Rough figures, taken from calculations and perturbed at random

zinc-blende gallium arsenide (F-43m), complex formed by antisite Ga on the As sublattice and a substitutional Sn impurity at the Ga site | approximate HSE (remark: Ga_As–Sn_Ga(-1) can rearrange into a lower defect) | binding energy (positive if they attract) (Ga_As(-2) + Sn_Ga(+1) → Ga_As–Sn_Ga(-1)): 1.25 eV
zinc-blende boron arsenide (F-43m), B-vacancy-assisted migration of B-site Y, charge state -3 | approximate r²SCAN (remark: In r2SCAN the search met a form with two or more host atoms on other elements' sites, 1.8 eV under the path's top) | migration barrier (in all three dimensions): 3.38 eV
β-Ga2O3 (C2/m), C on O's site next to In on Ga's site | approximate HSE | binding energy (positive if they attract) (C_O(-1) + In_Ga(0) → C_O–In_Ga(-1)): -0.25 eV
zinc-blende CdTe (F-43m), In on Cd's site next to interstitial H | approximate HSE | binding energy (positive if they attract) (Fermi level at the conduction band's bottom): 1.11 eV